A fitted model's guesses for materials that may not exist (not first-principles results)

Y3IrPt2Fe3 (space group P-62m) was studied in ML-r²SCAN, where its longitudinal wave speed cL equals 4.20 km s⁻¹. sodium disilicate (space group Aem2) was studied in ML-r²SCAN, where its longitudinal wave speed cL equals 6.51 km s⁻¹. GaAsSe4 (space group C2/c) was studied in ML-r²SCAN+rVV10, where its longitudinal wave speed cL equals 2.28 km s⁻¹. CaMgPt2Zn2 (space group P-3m1) was studied in ML-r²SCAN, where its longitudinal wave speed cL equals 3.83 km s⁻¹. Within ML-r²SCAN, ScFe2Sn (space group I4/mmm) is found to have a longitudinal wave speed cL of 4.84 km s⁻¹. In4WRh5 (space group P4/mmm) was studied in ML-r²SCAN, where its longitudinal wave speed cL equals 4.78 km s⁻¹. TaNi4W (space group F-43m) was studied in ML-r²SCAN, where its longitudinal wave speed cL equals 5.69 km s⁻¹. Within ML-r²SCAN, Ba2PaTi2In2Cu2 (space group I4/mmm) is found to have a longitudinal wave speed cL of 3.42 km s⁻¹. Sr3Mg4 (space group I4/mmm) was studied in ML-r²SCAN, where its longitudinal wave speed cL equals 4.06 km s⁻¹. Within ML-r²SCAN, La2GeP (space group P21/m) is found to have a longitudinal wave speed cL of 4.64 km s⁻¹. Within ML-r²SCAN+rVV10, La4CTe2S (space group P2/m) is found to have a longitudinal wave speed cL of 4.42 km s⁻¹. Ba3InGaSi2 (space group P-62c) was studied in ML-r²SCAN, where its longitudinal wave speed cL equals 3.68 km s⁻¹.